amorphous SiO2/HfO2 with an oxide layer of 75% Zr and 25% Ba / ML-r2SCAN (remark: a learned potential made the glass; this method failed a lab check; the HfO2 is largely crystalline) / ΔV_th -0.530 V
a-SiO2/a-HfO2 interface with InO_x interlayer / ML-r2SCAN (remark: a learned potential made the glass; this method failed a lab check; the HfO2 is largely crystalline) / ΔV_th -0.168 V
amorphous SiO2/HfO2 gate stack with 75% W–25% Sc oxide dipole layer / ML-r2SCAN (remark: a learned potential made the glass; this method failed a lab check; the HfO2 is largely crystalline) / ΔV_th -0.156 V
amorphous SiO2/HfO2 gate stack with 50% Dy–50% Gd oxide dipole layer / ML-r2SCAN (remark: a learned potential made the glass; this method failed a lab check; the HfO2 is largely crystalline) / ΔV_th -0.416 V
amorphous SiO2/HfO2 gate stack with 75% Ta–25% Mg oxide dipole layer / ML-r2SCAN (remark: a learned potential made the glass; this method failed a lab check; the HfO2 is largely crystalline) / ΔV_th -0.155 V
amorphous SiO2/HfO2 gate stack with 75% Ti–25% Tl oxide dipole layer / ML-r2SCAN (remark: a learned potential made the glass; this method failed a lab check; the HfO2 is largely crystalline) / ΔV_th -0.349 V
amorphous SiO2/HfO2 gate stack with 75% Ho–25% U oxide dipole layer / ML-r2SCAN (remark: a learned potential made the glass; this method failed a lab check; the HfO2 is largely crystalline) / ΔV_th -0.231 V
amorphous SiO2/HfO2 gate stack with 50% Ta–50% V oxide dipole layer / ML-r2SCAN (remark: a learned potential made the glass; this method failed a lab check; the HfO2 is largely crystalline) / ΔV_th -0.288 V
amorphous SiO2/HfO2 gate stack with 75% Ca–25% Dy oxide dipole layer / ML-r2SCAN (remark: a learned potential made the glass; this method failed a lab check; the HfO2 is largely crystalline) / ΔV_th -0.770 V
amorphous SiO2/HfO2 gate stack with 75% Pm–25% Sr oxide dipole layer / ML-r2SCAN (remark: a learned potential made the glass; this method failed a lab check; the HfO2 is largely crystalline) / ΔV_th -0.748 V
amorphous SiO2/HfO2 gate stack with 50% Be–50% In oxide dipole layer / ML-r2SCAN (remark: a learned potential made the glass; this method failed a lab check; the HfO2 is largely crystalline) / ΔV_th -0.038 V
amorphous SiO2/HfO2 gate stack with 75% Sc–25% P oxide dipole layer / ML-r2SCAN (remark: a learned potential made the glass; this method failed a lab check; the HfO2 is largely crystalline) / ΔV_th -0.200 V
amorphous SiO2–HfO2 dielectric stack whose gadolinium oxide interlayer contains 3.6×10¹⁴ cations per square centimetre / ML-r2SCAN (remark: a learned potential made the glass; this method failed a lab check; the HfO2 is largely crystalline) / ΔV_th -0.446 V
a-SiO2/a-HfO2 interface with BiO_x interlayer / ML-r2SCAN (remark: a learned potential made the glass; this method failed a lab check; the HfO2 is largely crystalline) / ΔV_th -0.719 V
SiO2/HfO2 (amorphous, oxide dipole layer with W/Zr = 50/50, W + Zr dose: 3.6×10¹⁴ atoms/cm²) / ML-r2SCAN (remark: a learned potential made the glass; this method failed a lab check; the HfO2 is largely crystalline) / ΔV_th -0.150 V
amorphous SiO2/HfO2 gate stack with 75% V–25% Eu oxide dipole layer / ML-r2SCAN (remark: a learned potential made the glass; this method failed a lab check; the HfO2 is largely crystalline) / ΔV_th -0.255 V